Properties predicted by machine learning for possibly hypothetical materials (not first-principles results).

ML-r2SCAN predicts that Sr3LaFe4 in P4/mmm, no. 123 has a daylight through a 10 nm film of 33.6 %.
ML-r2SCAN predicts that V2MgAl in P4/mmm has a daylight through a 10 nm film of 16.9 %.
ML-r2SCAN predicts that Sr3Ir4Sn4 in I4/mcm, no. 140 has a daylight through a 10 nm film of 33.5 %.
ML-r2SCAN predicts that SrCuIn5 in P4/mmm, no. 123 has a daylight through a 10 nm film of 21.3 %.